Values estimated by a neural network for possibly hypothetical materials

ML-r2SCAN meta-GGA run on Cr₂La₅Li₅SO₁₄ [C2] finished: predicted band gap = 0.9 eV
ML-r2SCAN meta-GGA run on solid solution of magnesium in ruthenium at a temperature of 800 K finished: free energy of segregation to grain boundaries = -0.6 eV
ML-r2SCAN meta-GGA run on Ga₂Mg₂Se₅ [P3̄m1], (101̄2) surface plane finished: ionization potential = 5.5 eV
ML-r2SCAN+rVV10 with HSE06 band edges run on monolayer h-BN on Ru(10-10) (remark: this method failed a lab check) finished: electron barrier = 2.4 eV
ML-DFT (PBEsol) run on Ir₃La₈PTe₄ [R3̄m] finished: resistivity at 300 K = 95 μΩ cm
ML-HSE06 hybrid DFT run on NiZn3O4 [Pmn21] finished: electronic permittivity = 4.0
ML-r2SCAN+rVV10 run on RuS₂C₂N₂ [C2/m] finished: hole mass = 1.5 m_e
ML-r2SCAN+U+rVV10 run on Ca₄NiO₆H₂ [R3̄m], (0001) surface plane finished: ionization potential = 3.2 eV
ML-r2SCAN with HSE06 band edges run on YPdSb [F-43m], Mg on Sb's site (remark: further charges may be stable) finished: transition level above valence band (0/-1) = 0.0 eV
ML-r2SCAN with HSE06 band edges run on Ba₂Ge [Pnma], Ga dopant on a Ge site (GaGe), at the defect's most favorable μ limit (remark: further charges may be stable) finished: formation energy with Fermi level in mid gap = 0.3 eV
ML-r2SCAN+rVV10 run on In₂ZnSr₆SbN₇ [P2₁/c] finished: electron effective mass = 0.7 m_e
ML-r2SCAN meta-GGA run on Sm4Re3Al16 [P4/mmm] finished: bulk modulus = 103 GPa
ML-r2SCAN meta-GGA run on Bi₂LaK₃Se₆ [C2/m] finished: electronic permittivity by r2SCAN = 6.9
ML-r2SCAN meta-GGA run on BeCuTe₂ [I4̄2d], (110) surface plane finished: adsorption energy of CO by r2SCAN = -0.8 eV
ML-r2SCAN+rVV10 run on zirconium nitride (001)–rhenium (0001) interface (remark: this method failed a lab check) finished: work of separation = 3.2 J/m²
ML-r2SCAN+rVV10 run on ZnHgO₂ [I4̄2d], (102) surface plane finished: work function = 5.7 eV
ML-r2SCAN+rVV10 run on Si₀.₉₅Y₀.₀₅O₀.₅₉N₀.₉₂ glass (remark: a learned potential made the glass) finished: formation energy = -1.8 eV/atom
ML-r2SCAN meta-GGA run on Si₀.₉₁Sn₀.₀₉O₂ glass (remark: a learned potential made the glass) finished: static dielectric constant = 4.3
ML-r2SCAN+rVV10 run on monolayer PdS2 on Bi(01-12) finished: unrelaxed work of separation = 0.4 J/m²
ML-r2SCAN meta-GGA run on Hf5Ru4Pt [P4/mmm] finished: predicted band gap = 0.0 eV
ML-r2SCAN with HSE06 band edges run on Sn₇BaN₁₀ [Pc], Sn interstitial (Snᵢ), at the defect's most favorable μ limit (remark: further charges may be stable) finished: formation energy with Fermi level in mid gap = 0.6 eV
ML-r2SCAN meta-GGA run on Nb₂₇LiO₂₇ [P4/mmm] finished: shear modulus = 149 GPa
ML-r2SCAN meta-GGA run on crystalline NbAlN₂/hafnium oxide gate stack (remark: a learned potential made the glass) finished: unrelaxed work of separation = 2.9 J/m²
an ML model of a dielectric-dependent hybrid with spin–orbit coupling run on β-Al₀.₂₅Ga₁.₇₅O₃/β-Al₀.₂₅In₀.₅Ga₁.₂₅O₃ heterostructure, (001) orientation, at the in-plane lattice constant of β-Ga₂O₃ (remark: this method failed a lab check) finished: electron barrier from the first layer into the second = -0.4 eV